| Formula | Symmetry | Case | Functional | Ionization potential [eV] |
|---|---|---|---|---|
| (213̄1) La₄Bi₂IrO₁₂ surface | R3̄ | - | ML-r2SCAN | 4.97 |
| (100) Rb₇Cu₃O₈ surface | P1 | - | ML-r2SCAN | 2.77 |
| (101) Li₃In₂GaTe₆ surface | I4̄2d | - | ML-r2SCAN | 5.50 |
| Li4ZnP2 | P63mc | (10-10) surface | ML-r2SCAN+rVV10 | 3.10 |
| Mg4P6ON12 | I-43m | (110) surface | ML-r2SCAN | 5.49 |
| (112̄3) InSbP₂Te₆ surface | P312 | - | ML-r2SCAN+rVV10 | 5.09 |
| (100) Nb₂W₂O₁₁ surface | C2/m | - | ML-r2SCAN | 7.92 |
| (010) Y₂Cu₂O₅ surface | Cmcm | - | ML-r2SCAN+U+rVV10 | 6.21 |
| PbTe2O6 | P-31m | (0001) surface | ML-r2SCAN | 5.48 |
| (101̄) Na₂W₄O₁₃ surface | P1̄ | - | ML-r2SCAN | 7.28 |
| (0001) Bi₂TiSe₄ surface | R3̄m | - | ML-r2SCAN+rVV10 | 5.30 |
| K2TlGdCl6 | P21 | (001) surface | ML-r2SCAN | 6.62 |
| (312̄) K₃La₆Nb₃Si₉O₃₅ surface | C2/m | - | ML-r2SCAN | 3.45 |
| (112̄2) BaPdMoO₆ surface | P312 | - | ML-r2SCAN | 5.94 |
| (123̄0) Sc₇NbV₈O₃₂ surface | P6₃/m | - | ML-r2SCAN | 4.93 |
| (001) Th₃Ag₆Bi₂Br₄F₂₀ surface | P1̄ | - | ML-r2SCAN+rVV10 | 6.60 |